Properties predicted by machine learning for possibly hypothetical materials.

Crystal & Symmetry & Theory & Compression modulus [GPa] \\
\hline
Ir₃₅Ti₃Ta₁₂Gd₆ & P2/m & ML-DFT (r2SCAN) & 251 \\